Estimated by a model fitted to DFT

Task: estimate the ML-predicted HSE06 result for the first-neighbour pair formed by Sc substituting for Si and B on the Si sublattice in alpha-quartz SiO2 in P3221.
Answer: energy released by the reaction B_Si(0) + Sc_Si(0) → B_Si–Sc_Si(0) 1.49 eV

Q: What does surrogate HSE06 give for Ag on Zr's site next to Ag on Zr's site in HfZrO4 in Pc (an ordered alloy)?
A: The binding energy of the complex formed via Ag_Zr(0) + Ag_Zr(+1) → Ag_Zr–Ag_Zr(+1) is 0.83 eV.

Q: What does surrogate HSE06 give for one Sr atom in place of a host Ga atom with Sn substituting for In as its nearest neighbour in InGaZnO4 in P2/m (an ordered alloy)?
A: The charge-conserving binding energy for Sn_In(+1) + Sr_Ga(-1) → Sn_In–Sr_Ga(0) is 0.35 eV.

Task: estimate the ML-predicted HSE06 result for an empty O lattice site adjacent to Mg substituting for Sc in bixbyite Sc2O3.
Answer: binding energy (positive if they attract) (Mg_Sc(-1) + v_O(+2) → Mg_Sc–v_O(+1)) 0.94 eV

Q: What does estimated HSE06 give for the As_N-Ge_Si pair in β-Si3N4?
A: The stabilization energy of the pair in As_N(+1) + Ge_Si(0) → As_N–Ge_Si(+1) is 0.33 eV.

Q: What does surrogate HSE06 give for Fe in place of one Ga atom next to a Cl interstitial in β-Ga2O3 in C2/m?
A: The binding energy with the Fermi level at mid-gap is 0.2 eV.

Q: What does estimated HSE06 give for a nearest-neighbor pair of an extra, interstitial chlorine atom and silicon substituting for aluminum in rhombohedral LaAlO3 in R-3c?
A: The binding energy with pair and constituents neutral is 2.49 eV.

Task: estimate the surrogate HSE06 result for the nearest-neighbour configuration of N at a site normally held by As and N at a site normally held by As in zinc-blende AlAs.
Answer: binding energy when E_F lies at the conduction band's bottom -0.22 eV

Task: estimate the ML-predicted HSE06 result for Si substituting for S and the Cr interstitial side by side in bulk 2H-MoS2.
Answer: energy lowering upon pairing, Si_S(-1) + Cr_i(+2) → Si_S–Cr_i(+1) 1.67 eV

Task: estimate the surrogate HSE06 result for a complex of a chlorine atom at an interstitial site and a Fe_i interstitial in diamond cubic Si.
Answer: binding energy (positive if they attract) (Cl_i(+1) + Fe_i(0) → Cl_i–Fe_i(+1)) 0.61 eV

Task: estimate the ML-HSE06 result for a single Sr atom replacing Hf next to one Al atom in place of a host Hf atom in monoclinic HfO2.
Answer: binding energy (positive if they attract) (Al_Hf(-1) + Sr_Hf(-2) → Al_Hf–Sr_Hf(-3)) 0.22 eV

Task: estimate the surrogate HSE06 result for substitutional Sb on the Si sublattice paired with Sc at a Ge site in zinc-blende SiGe (an ordered alloy).
Answer: binding energy (positive if they attract) (between neutral defects) 1.73 eV

Q: What does ML-predicted HSE give for the vanadium interstitial complexed with the O interstitial in diamond-cubic Ge?
A: The pairing energy (O<sub>i</sub>[0] + vanadium<sub>i</sub>[+] → (O<sub>i</sub>-vanadium<sub>i</sub>)[+], positive = bound) is 0.68 eV.

Task: estimate the estimated HSE06 result for the Si_Ga-C_i pair in zinc-blende GaAs in F-43m.
Answer: Fermi-level-dependent binding energy at the conduction band's bottom 0.98 eV

Q: What does ML-predicted HSE06 give for a complex of Mn at an interstitial site and substitutional Ti on the Al site at nearest-neighbour separation in wurtzite AlN in P63mc?
A: The defect-pair binding energy for Ti_Al(-1) + Mn_i(0) → Ti_Al–Mn_i(-1) is 1.01 eV.

Task: estimate the ML-estimated HSE06 result for Sc on Si's site next to interstitial Cl in 4H-SiC in P63mc.
Answer: binding energy (positive if they attract) (between neutral defects) 3.77 eV